# ML estimates for real and hypothetical materials (not simulated directly)

ML-DFT (r2SCAN) run on Rh-Pt-Cu compound Rh16Pt7Cu (space group Cm) finished: K0 = 280 GPa
ML-DFT (r2SCAN) run on Ca-Zn compound CaZn (space group Pm-3m) finished: K0 = 37.0 GPa
ML-DFT (r2SCAN) run on silver calcium oxide (Ag2CaO2) (space group P21/c) finished: K0 = 86 GPa
ML-DFT (r2SCAN) run on HfTa2N4 (space group C2/m) finished: K0 = 265 GPa
ML-DFT (r2SCAN) run on hafnium nickel carbide (HfNi4C) (space group P6/mmm) finished: K0 = 221 GPa
ML-DFT (r2SCAN) run on Ba-Ni-Au-In compound Ba2NiAuIn4 (space group Amm2) finished: K0 = 44.8 GPa
ML-DFT (r2SCAN) run on ZnZr4N3 (space group P63/mmc) finished: K0 = 182 GPa
ML-DFT (r2SCAN) run on rubidium sodium aluminum silicide (RbNaAl2Si2) (space group Pmma) finished: K0 = 29.8 GPa